amorphous Hf41Zr40Si19 oxide by ML-r2SCAN+rVV10 (remark: a learned potential made the glass) -> tensile modulus 126 GPa
Sr$_{2}$BeGe$_{2}$O$_{7}$ (space group P$\bar{4}$2$_{1}$m, tetragonal) by ML-DFT (r2SCAN) -> hole eff. mass 6.5 m₀
La$_{3}$Al$_{17}$V$_{2}$Ag$_{3}$Pt$_{3}$ (space group Imm2, orthorhombic) by ML-DFT (r2SCAN) -> ω$_{p}$ 2.37 eV
Hf$_{2}$ZnN (space group P6$_{3}$/mmc, hexagonal) by ML-DFT (r2SCAN) -> heat of formation -1.05 eV/atom
Mg$_{2}$HgZnS$_{4}$ (space group I$\bar{4}$2m, tetragonal), $\mathrm{Ni_{Mg}}$ defect by ML-hybrid DFT (HSE06) (remark: further charges may be stable) -> donor level (+/0) above E$_{v}$ 0.33 eV
Li$_{5}$Hf$_{6}$Ti$_{9}$C$_{10}$ (space group P4/nmm, tetragonal) by ML-DFT (r2SCAN) -> modulus of rigidity (G) 67 GPa
glassy Sn$_{14.9}$Nb$_{8.5}$Zn$_{5.8}$Si$_{4.7}$O$_{66.2}$ by ML-DFT (r2SCAN) (remark: a learned potential made the glass) -> static dielectric constant 14.3
Mg$_{31}$MnO$_{32}$ (space group P$\bar{4}$3m, cubic), at 300 K by ML-DFT (r2SCAN) -> κ$_{lat}$ without phonon-isotope scattering 40 W m-1 K-1